Ti3OsB4 (titanium osmium boride) (Amm2, no. 38) was studied in ML-r²SCAN, where its 650 nm reflectance equals 53 %.
La10FePd7S9 (lanthanum iron palladium sulfide) (I4mm, no. 107) was studied in ML-r²SCAN+rVV10, where its 650 nm reflectance equals 34 %.